Estimated by a model fitted to DFT

With estimated HSE06, we obtain for Ba occupying one Zr site immediately neighbouring one N atom in place of a host O atom in monoclinic ZrO2 (remark: shallow levels aren't counted) an energy of the 0/-1 transition below the conduction band bottom of 2.97 eV.

Calculations on C on Mo's site next to F on S's site in 2H-MoS2 (P63/mmc) with estimated HSE06 (remark: shallow levels aren't counted) yield a transition level above valence band (0/-1) of 0.55 eV.

Calculations on interstitial As diffusion in C (Fd-3m) (diamond-cubic, charge +3) with estimated r2SCAN yield a hopping barrier for long-range diffusion of 4 eV.

Calculations on the 1NN complex of Ti substituting for Cu with an extra Ni atom between lattice sites in Cu2O (Pn-3m) with ML-estimated HSE06 (remark: shallow levels aren't counted) yield a transition level above valence band (0/-1) of 1.97 eV.

With ML-HSE06, we obtain for the first-neighbour pair formed by Mg substituting for In and one Sr atom in place of a host In atom in zinc-blende InP (remark: shallow levels aren't counted) a transition level above valence band (0/-2) of 0.41 eV.

With ML-predicted r2SCAN, we obtain for Ti interstitial carrying total charge 0 in Ge (Fd-3m) (diamond-cubic) a kinetic barrier to long-range diffusion of 1.22 eV.

With surrogate HSE06, we obtain for the interstitial He atom in the +2 charge state in 3C-SiC a diffusion barrier of 2.01 eV.

With estimated HSE06, we obtain for the nearest-neighbour pair of substitutional I on the O site and Br substituting for O in low quartz (SiO2) (remark: shallow levels aren't counted) a 0/-1 level, VBM-referenced of 6.97 eV.